- PdAu₄ (C2/m): ML-r2SCAN permittivity at 633 nm (ε2) 13
- SnIr3Si7 (R-3c): ML-r2SCAN permittivity at 633 nm (ε2) 14
- Ni₈Rh₂Sn (C2/m): ML-r2SCAN permittivity at 633 nm (ε2) 24
- Bi₅In₂O₂ (Imma): ML-r2SCAN permittivity at 633 nm (ε2) 24
- TiInGaPd₆Ru (Cm): ML-r2SCAN permittivity at 633 nm (ε2) 30
- Pt6CoGa (Fm-3m): ML-r2SCAN permittivity at 633 nm (ε2) 33
- Zr6CuP2 (P6/mmm): ML-r2SCAN permittivity at 633 nm (ε2) 23
- Ba₃Ca₃Pt₈O₂ (P4/mmm): ML-r2SCAN permittivity at 633 nm (ε2) 14